Task: estimate the ML-r2SCAN meta-GGA result for LuBeS2 (I4_122).
Answer: max. phonon frequency 608 cm^-1